Estimated by a model fitted to DFT

## Pm-3n Nb3Te(111) on F-43m AlP(111)B
ML-r2SCAN+rVV10 results
remark: this method failed a lab check: work of separation
work of separation (WoS): 2.91 J/m²

## hexagonal SrAg5(0001) deposited on tetragonal Ti5Te4(100)
ML-r2SCAN+rVV10 results
work of separation (WoS): 0.82 J/m²

## orthorhombic Pd3Te2(110) deposited on cubic lanthanum dihydride (111)
ML-r2SCAN+rVV10 results
work of separation (WoS): 2.15 J/m²

## cubic thorium mononitride (100) deposited on cubic yttrium dihydride (111)
ML-r2SCAN+rVV10 results
work of separation (WoS): 1.17 J/m²

## beryllium(0001) on top of Ta-terminated ditantalum nitride (10−11) (ε-Fe2N structure)
ML-r2SCAN+rVV10 results
remark: this method has passed no lab check, and failed one on pairs that react
interfacial cleavage energy: 3.95 J/m²

## tetragonal molybdenum disilicide (110) deposited on rhombohedral NaRhO2(0001)
ML-r2SCAN+rVV10 results
remark: this method failed a lab check: work of separation
work of separation (WoS): 0.91 J/m²

## fcc palladium(111) deposited on rhombohedral copper indium oxide (11-20)
ML-r2SCAN+rVV10 results
remark: this method failed a lab check: work of separation
work of separation (WoS): 1.92 J/m²

## CrB-type tantalum monoboride (001) deposited on orthorhombic Cu3Sn(021)
ML-r2SCAN+rVV10 results
work of separation (WoS): 3.63 J/m²

## hexagonal dihafnium sulfide (0001) deposited on rhombohedral RbErS2(0001)
ML-r2SCAN+rVV10 results
remark: this method failed a lab check: work of separation
work of separation (WoS): 0.42 J/m²

## hexagonal magnesium(0001) deposited on hexagonal hafnium(10-10)
ML-r2SCAN+rVV10 results
work of separation (WoS): 2.44 J/m²

## Fm-3m NaI(100) on Fm-3m NaBr(110)
ML-r2SCAN+rVV10 results
work of separation (WoS): 0.21 J/m²

## orthorhombic Ir2Si(001) deposited on hexagonal yttrium diboride (10-10)
ML-r2SCAN+rVV10 results
work of separation (WoS): 5.25 J/m²

## Mn5Si3-type Y5Si3(10-10) deposited on fcc copper(111)
ML-r2SCAN+rVV10 results
work of separation (WoS): 2.93 J/m²

## bcc vanadium(110) deposited on hexagonal technetium(10-10)
ML-r2SCAN+rVV10 results
work of separation (WoS): 5.82 J/m²

## hexagonal nickel antimonide (10-10) deposited on orthorhombic germanium difluoride (100)
ML-r2SCAN+rVV10 results
remark: this method failed a lab check: work of separation
work of separation (WoS): 0.51 J/m²

## P21/c MoO2(10-1) on P63/mmc Ti3Al(10-10)
ML-r2SCAN+rVV10 results
work of separation (WoS): 4.81 J/m²

## zinc(0001) on top of yttrium tantalate (010) (M′-fergusonite structure)
ML-r2SCAN+rVV10 results
remark: this method failed a lab check: a work of adhesion's change between two substrates
interfacial cleavage energy: 0.48 J/m²

## cubic FeCo(110) deposited on orthorhombic nickel monosilicide (001)
ML-r2SCAN+rVV10 results
work of separation (WoS): 3.75 J/m²

## monoclinic Ti8Se3(001) deposited on cubic calcium(111)
ML-r2SCAN+rVV10 results
work of separation (WoS): 1.71 J/m²

## 4H silicon carbide (0001)B deposited on orthorhombic OsAs2(010)
ML-r2SCAN+rVV10 results
work of separation (WoS): 3.32 J/m²

## Pb(001) on Mo-ended MoB2(0001) (rhombohedral MoB2 structure)
ML-r2SCAN+rVV10 results
remark: this method has passed no lab check, and failed one on pairs that react
interfacial cleavage energy: 2.36 J/m²

## pyrite-type copper disulfide (100) deposited on orthorhombic barium metasilicate (001)
ML-r2SCAN+rVV10 results
remark: this method failed a lab check: work of separation
work of separation (WoS): 0.42 J/m²

## tetragonal lead titanate (100) deposited on rhombohedral NaInSe2(10-14)
ML-r2SCAN+rVV10 results
work of separation (WoS): 1.12 J/m²

## cubic niobium-tin(110) deposited on monoclinic Lu2WO6(101)
ML-r2SCAN+rVV10 results
remark: this method failed a lab check: work of separation
work of separation (WoS): 2.61 J/m²

## tetragonal Nb4N5(100) deposited on PbFCl-type barium hydride chloride (001)
ML-r2SCAN+rVV10 results
remark: this method failed a lab check: work of separation
work of separation (WoS): 0.69 J/m²

## tetragonal copper dialuminide (101) deposited on body-centered tetragonal indium(101)
ML-r2SCAN+rVV10 results
work of separation (WoS): 1.42 J/m²

## yttrium(0001) on top of Ti-terminated pentatitanium trisilicide (0001) (Mn5Si3 structure)
ML-r2SCAN+rVV10 results
remark: this method has passed no lab check, and failed one on pairs that react
interfacial cleavage energy: 2.66 J/m²

## orthorhombic nickel monosilicide (001) deposited on hexagonal zirconium diboride (0001)
ML-r2SCAN+rVV10 results
work of separation (WoS): 4.23 J/m²

## Fd-3m HfW2(110) on Fd-3m LiGa(110)
ML-r2SCAN+rVV10 results
work of separation (WoS): 3.17 J/m²

## fcc gold(100) deposited on β-W(111)
ML-r2SCAN+rVV10 results
work of separation (WoS): 4.31 J/m²

## CsCl-type YbIn(111) deposited on hexagonal rhenium(10-11)
ML-r2SCAN+rVV10 results
work of separation (WoS): 3.02 J/m²

## hexagonal LaZn5(0001) deposited on rhombohedral nickel carbide (10-14)
ML-r2SCAN+rVV10 results
work of separation (WoS): 3.88 J/m²